Machine-learning estimates for possibly hypothetical materials

ML-DFT-PBEsol gives Cu22In3AlTi6Yb6 (P31m) a room-temperature resistivity of 73 micro-ohm cm.